ML-DFT-HSE06 gives the Si_As defect in barium arsenide BaAs2 [Pc] (remark: further charges may be stable) a trap level Et − Ev (-1/0) of 0.36 eV.
ML-DFT-r2SCAN gives lanthanum aluminum oxide [R-3c] (temperature: 300) an average LTC at room temperature excluding isotope scattering, from r2SCAN Boltzmann transport calculations of 10.0 W/mK.
ML-DFT-r2SCAN gives a (0 1 1)-oriented surface of Rb4GeSe4 [Pnma] a γ_surf of 0.20 J/m².
ML-HSE06 with spin–orbit coupling gives InAs0.0625P0.9375/ZnS0.3125Se0.6875 on InAs0.6875P0.3125(001) (remark: this method failed a lab check) a valence band offset of InAs0.0625P0.9375 with respect to ZnS0.3125Se0.6875 of 0.28 eV.
ML-DFT-r2SCAN gives CaMgPZn2 [I-4m2] a bare plasma frequency ωpl of 4.45 eV.
ML-r2SCAN+rVV10 gives CaGe2S3 [P-3m1] a mh of 0.308 mₑ.
ML-r2SCAN, quasi-harmonic to first order predicts that the Ta-Fe-Ag compound Ta6Fe16Ag7 [Fm-3m] has a mean linear thermal expansion coefficient at room temperature from r2SCAN of 9.9 10⁻⁶/K.
ML-DFT-r2SCAN predicts that the Co-Hf-V compound Co2HfV [Fm-3m] (remark: without LO-TO splitting) has a highest optical phonon frequency at Γ of 226 cm^-1.
ML-r2SCAN with HSE06's shift gives Si0.53Ga0.47Ox glass (remark: a learned potential made the glass; this method failed a lab check) a predicted band gap energy by the Tauc method of 4.61 eV.
ML-DFT-r2SCAN predicts that the (0001) surface of NaZr2TaHf2S2 [R-3m] has a work function Φ of 2.23 eV.
ML-DFT-HSE06 gives Sr2MgB6O12 [R-3] a static dielectric constant ε0 of 7.1.
an ML model of a dielectric-dependent hybrid with spin–orbit coupling gives a BiScO3/NaTa0.25Sb0.75O3 heterostructure, strained to PbTiO3 (001) (remark: this method failed a lab check) a conduction band offset of NaTa0.25Sb0.75O3 with respect to BiScO3 of -0.96 eV.